Approximate values: calculated results with some random noise added.

The table lists the approximate r2SCAN+rVV10 with HSE06 band edges conduction offset (film less substrate) for BaF2(111) (Fm-3m) grown on SrMg2As2(0001) (P-3m1) as about 0.3 eV.
Going by approximate r2SCAN+rVV10 with HSE06 band edges, the conduction offset (film less substrate) for CdTe(110) (F-43m) grown on Ba2CaWO6(112) (I4/m) should be about -0.79 eV.
Going by approximate r2SCAN+rVV10 with HSE06 band edges, the conduction offset (film less substrate) for Ca3SnO(110) (Pm-3m) grown on GaSe(0001) (P6_3/mmc) should be 0.9 eV.
The value we adopt for the approximate r2SCAN+rVV10 with HSE06 band edges conduction offset (film less substrate) of Ta3N5(001) (Cmcm) grown on Ca2Ge(011) (Pnma) is about -1.09 eV.
We report the approximate r2SCAN+rVV10 with HSE06 band edges conduction offset (film less substrate) for Pbam Bi2Al4O9(001) on C2/m As2Te3(001) as about 1.6 eV.
In this work, the conduction offset (film less substrate) for Cmce LaOS(110) on Pnma CuSbS2(001) at the approximate r2SCAN+rVV10 with HSE06 band edges level is about 1.3 eV.
For C2/c CaAl4O7(110) on Fd-3m Ge(111), approximate r2SCAN+rVV10 with HSE06 band edges gives the conduction offset (film less substrate) as 0.8 eV.
The approximate r2SCAN+rVV10 with HSE06 band edges value of the conduction offset (film less substrate) for P42/mnm GeO2(110) on I-42d CuGaSe2(101) is about 0.27 eV.
Approximate r2SCAN+rVV10 with HSE06 band edges puts the conduction offset (film less substrate) for WO3(001) (P4/nmm) grown on NaN3(01-12) (R-3m) at -5.07 eV.
We consider MgSe2(110) (Pa-3) grown on La2O3(110) (Ia-3), for which the approximate r2SCAN+rVV10 with HSE06 band edges conduction offset (film less substrate) is about -1.07 eV.
For LaYO3(110) (Pnma) grown on NiPS3(001) (C2/m), the approximate r2SCAN+rVV10 with HSE06 band edges conduction offset (film less substrate) is about 3.71 eV.
